Estimated by a model fitted to DFT

According to ML-predicted HSE06, migration of the N_O–V_O pair in tetragonal O2Zr (P42/nmc) (+1 charge state) has a migration barrier of 1.21 eV. At the estimated r2SCAN level, migration of the Nb_Si–V_Si pair in 3C-CSi (F-43m) (-2 charge state) shows a migration barrier of 3.66 eV. According to ML-r2SCAN, Pt migration by the interstitial mechanism in GeO2 (P3121) (α-quartz, charge +1) has a migration barrier of 0.71 eV.